1. stack of two FeBr₃ monolayers: ML-r²SCAN+rVV10 (remark: this method failed a lab check) work of separation 0.202 J/m²
2. (001) Sr₃AlAs₃ surface [Cmce, #64], from the bulk band edges: ML-r²SCAN+rVV10 ionization potential 3.53 eV
3. Co in hcp Co at 450 K: ML-r2SCAN free energy of segregation to grain boundaries -0.10 eV
4. CaNb₃GaGe₆ [Pc, #7], vacancy-mediated Ge self-diffusion, path: the easiest: ML-r²SCAN on a learned potential's paths migration barrier 0.49 eV
5. Y3Au2 on GaAs(110): ML-r²SCAN with HSE06 band edges (remark: this method failed a lab check) electron barrier 0.49 eV
6. (0001) Pt₉Pd₁₇Te surface [R3m, #160]: ML-r2SCAN surface energy 1.18 J/m2
7. SnS(100) (Pnma)/Lu₂SiO₅(101̄) (C2/c) heterojunction: ML-r²SCAN+rVV10 with HSE06 band edges valence offset (film less substrate) 3.57 eV
8. Hg0.5Cd0.5Se/In0.75Al0.25As on GaSb(001): ML-HSE06 with spin–orbit coupling (remark: this method failed a lab check) hole barrier from the first layer into the second -0.35 eV
9. ZnAl(BO₃)F₂ [P6̄2c, #190]: ML-HSE06 electronic permittivity 2.39
10. ZnCdAs₃₇I₃₆N₃ [Pbcn, #60]: ML-HSE06 estimated band gap 1.68 eV
11. BeGeO₃ [Pnma, #62], Al substitutional on Be (Al_Be), Δμ at the growth limit of lowest defect ΔH_f: ML-r²SCAN with HSE06 band edges (remark: further charges may be stable) formation energy with Fermi level in mid gap 0.17 eV
12. KPtSb₂ [Cmcm, #63]: ML-HSE06 estimated band gap 0.00 eV